All results below come from a machine-learned surrogate that estimates what the named method would give; none is a calculation or measurement. Some random noise has been added.

We report the ML-HSE06 binding energy (drop in energy from two distant neutral defects to one neutral pair) for monolayer MoTe₂ containing one W atom adsorbed on the sheet and one H atom in place of a host Mo atom as nearest neighbours as 4.0 eV.
Modelling Si(Zn)-Cr(i) in zincblende ZnSe with ML-HSE06, one finds that the binding energy (positive if they attract) (between neutral defects) is 0.7 eV.
For the binding energy Eb (positive if bound) for neutral pair from neutral constituents for a vacancy of Sr next to interstitial Ti in tetragonal SrTiO3 (I4/mcm), the ML-HSE06 value is about 6.78 eV.
Modelling a substitutional silver impurity at the zinc site adjacent to the oxygen interstitial (Ag$_{\mathrm{Zn}}$–O$_{\mathrm{i}}$) in zinc-blende ZnTe with ML-HSE06, one finds that the E$_{bind}$ (neutral defects, positive means attraction) is about 0.4 eV.
Here the binding energy (positive = bound) for neutral defects for a Ga dopant on a Mo site adjacent to a Sc interstitial defect in molybdenite (moly disulfide) (P6_3/mmc) is given by ML-HSE06 as 1.75 eV.
For titanium at an interstitial site neighboring a niobium-for-zinc substitution in ZnSe (zinc selenide), the pair binding energy for neutral defects (positive means attraction) at the ML-HSE06 level of theory is 1.9 eV.
